trigonal Sc1 Si1 Te3 [No. 162] (temperature: 300 K) was studied in ML-r²SCAN+rVV10, where its heat-capacity-weighted anharmonic phonon linewidth as a percentage of frequency equals 0.97. cubic Be2 Fe6 H1 [No. 225] was studied in ML-r2SCAN, where its absolute DOS spin polarization at EF equals 46.6 %. monoclinic H22 I2 N12 [No. 15] was studied in ML-r²SCAN+rVV10, where its electron effective mass mn* (density of states) equals 0.58 m_0. Within ML-r2SCAN, tetragonal Rh1 Ti5 [No. 123] is found to have a DOS at the Fermi level of 1.00 per eV per atom. Within ML-r2SCAN, orthorhombic Mg1 Ni1 Pt2 [No. 65] is found to have an average interband ε₂ between 800 and 2500 nm of 34.1. Within ML-r2SCAN, tetragonal Ni12 Ru1 Sn3 [No. 123] is found to have an imaginary dielectric function ε2 (interband only) at 1.25 eV of 53.6. VFe2ZnB4 [Pmmm] was studied in ML-r2SCAN, where its elastic modulus equals 352 GPa. Within ML-r2SCAN, trigonal Br6 Ca1 K1 Sb1 [No. 149] is found to have a r2SCAN-calculated gap in the absence of spin-orbit effects of 3.43 eV.